A fitted model's guesses for possibly hypothetical materials (not first-principles results):

Formula	Functional	Remark	Work of adhesion [J/m^2]
bilayer Ti5As2S4	ML-r2SCAN+rVV10	this method failed a lab check	0.396
bilayer LuAgP2Te6	ML-r2SCAN+rVV10	this method failed a lab check	0.289
bilayer HgF(H2O)2	ML-r2SCAN+rVV10	this method failed a lab check	0.591
bilayer NaTe2O2Br6	ML-r2SCAN+rVV10	this method failed a lab check	0.241
bilayer Sb2SeS2	ML-r2SCAN+rVV10	this method failed a lab check	0.287
bilayer NiV4N2H8O4	ML-r2SCAN+rVV10	this method failed a lab check	0.559
bilayer CrCuP2Se6	ML-r2SCAN+rVV10	this method failed a lab check	0.274
bilayer CaCl2 (group 166)	ML-r2SCAN+rVV10	this method failed a lab check	0.194
bilayer NaClO2	ML-r2SCAN+rVV10	this method failed a lab check	0.288
bilayer MnP2S4	ML-r2SCAN+rVV10	this method failed a lab check	0.252
bilayer NiI2	ML-r2SCAN+rVV10	this method failed a lab check	0.228
bilayer CrS2	ML-r2SCAN+rVV10	this method failed a lab check	0.387
bilayer CrCuH2Se6	ML-r2SCAN+rVV10	this method failed a lab check	0.339
As2S3 bilayer (space group No. 2)	ML-r2SCAN+rVV10	this method failed a lab check	0.261
bilayer GeSe2	ML-r2SCAN+rVV10	this method failed a lab check	0.262
bilayer SH	ML-r2SCAN+rVV10	this method failed a lab check	0.285
bilayer PbBi2Te4	ML-r2SCAN+rVV10	this method failed a lab check	0.307
bilayer Mg2Al2Te5	ML-r2SCAN+rVV10	this method failed a lab check	0.227
bilayer Nb2AgS4	ML-r2SCAN+rVV10	this method failed a lab check	0.406
bilayer NbRuTe4	ML-r2SCAN+rVV10	this method failed a lab check	0.372
bilayer HfSeO	ML-r2SCAN+rVV10	this method failed a lab check	0.340
bilayer Nb3TeI7	ML-r2SCAN+rVV10	this method failed a lab check	0.259
bilayer NbRhTe4	ML-r2SCAN+rVV10	this method failed a lab check	0.367
bilayer CuC2N2O2	ML-r2SCAN+rVV10	this method failed a lab check	0.251